The following values are all machine-learning estimates of the named functional's results, rather than calculations or measurements. Some random noise has been added.

The value we adopt for the ML-predicted r2SCAN work of separation (relaxed, with the impurity staying on whichever surface gives the lower energy) of the Cd(0001)/baddeleyite-type ZrO2(111) interface after the addition of 6.1e14 Al atoms per square centimetre (remark: not checked against measurements) is 1.02 J/m².
The ML-predicted r2SCAN number for the relaxed adhesion energy (work per area to split the interface, minimized over which surface keeps the impurity) of the Sb(0001)/La2SiO5(100) (X1 oxyorthosilicate structure) interface with Cr at 0.83 monolayer coverage (remark: not checked against measurements) is 0.09 J/m².
The interfacial work of separation (both surfaces relaxed, impurity retained by the one that binds it more strongly) obtained with ML-predicted r2SCAN+rVV10 for C-ended W2C(110) (ζ-Fe2N structure) coated with W(110), with 9.4 N atoms per square nanometre at the boundary (remark: this method has passed no lab check, and failed one on pairs that react) is 2.44 J/m2.
Turning to the Ag(111)/baddeleyite-type HfO2(001) interface after the addition of 4.4e14 B atoms per square centimetre (remark: not checked against measurements), the ML-predicted r2SCAN relaxed separation work (lower of the values for leaving the impurity on the film or on the substrate) amounts to 0.6 J/m2.
With the ML-predicted r2SCAN+rVV10 functional, the interfacial work of separation (both surfaces relaxed, impurity retained by the one that binds it more strongly) for an interface holding 3.1 atoms/nm² of C between TiAl(101) and baddeleyite-type HfO2(-111) (remark: this method failed a lab check: a work of adhesion's change between two substrates) works out to about 1.72 J/m2.
For Ir(111) deposited over S at 9.3 atoms per nm² on Ti-ended 211 MAX-type Ti2AlN(0001) (remark: this method has passed no lab check, and failed one on pairs that react), the work of adhesion (energy per area to part the interface into relaxed surfaces, leaving the impurity where the energy is lower) at the ML-predicted r2SCAN+rVV10 level of theory is 1.07 J/m².
The relaxed separation work (lower of the values for leaving the impurity on the film or on the substrate) obtained with ML-predicted r2SCAN for Sc(0001) in contact with spinel-type MgAl2O4(001) across an interface containing H at a dose of 6.1e14 cm^-2 (remark: not checked against measurements) is 0.6 J/m2.
The ML-predicted r2SCAN functional places the relaxed work of separation (cost per unit area of detaching the film, with the impurity on the more favourable face) for baddeleyite-type ZrO2(111) covered first with O impurities at 8.1e14 cm⁻² and then with Pd(111) (remark: not checked against measurements) at 0.47 J/m2.
The ML-predicted r2SCAN prediction for the work of separation of the Ir(111)/Pd2Si(0001) (Fe2P structure) boundary decorated with 8.3e14 atoms/cm² of C (remark: not checked against measurements) is 2.0 J/m².
For the Fe(110)/NiGe(011) (MnP structure) stack with Cl at a dose of 4.7e14 cm^-2 between the layers (remark: this method has passed no lab check, and failed one on pairs that react), ML-predicted r2SCAN+rVV10 gives the relaxed work of separation (cost per unit area of detaching the film, with the impurity on the more favourable face) as 1.1 J/m2.
In the case of the Ni(001)/YF3(111) (β-YF3 structure) junction incorporating 3/4 ML of Mg (remark: this method failed a lab check: a work of adhesion's change between two substrates), the work of separation from ML-predicted r2SCAN+rVV10 is 1.10 J/m².
System: a layer of TiN(001) on a substrate of rock salt-type MgO(110) with a sheet density of 8.0e14 Cl atoms per cm² sandwiched between them (remark: this method failed a lab check: a work of adhesion's change between two substrates); functional: ML-predicted r2SCAN+rVV10; work of separation (relaxed separated slabs minus the joined interface, per unit area, with the impurity on its preferred side): about 0.7 J/m².
ML-predicted r2SCAN+rVV10 predicts the relaxed interfacial work of separation for a layer of RuAl(110) on a substrate of VC(110) (rock salt structure) with B at 5.5 atoms per nm² sandwiched between them (remark: this method has passed no lab check, and failed one on pairs that react) to be 3.7 J/m2.
For reference, the ML-predicted r2SCAN+rVV10 interfacial work of separation (both surfaces relaxed, impurity retained by the one that binds it more strongly) for Cr(110)/baddeleyite-type HfO2(-111) with Cl at 9.2 atoms per nm² between film and substrate (remark: this method failed a lab check: a work of adhesion's change between two substrates) is about 0.4 J/m².
